Neural-network predictions for possibly hypothetical materials (not first-principles results)

Compound  Theory  Valence offset (film less substrate) [eV]
F-43m CuI(110) on Pnma MoO3(100)  ML-r2SCAN+rVV10 with HSE06 band edges  2.7